{"formula": "monolayer WS2 on TiS2", "xc": "ML-r2SCAN+rVV10", "ideal work of separation (unrelaxed) [J m⁻²]": 0.3}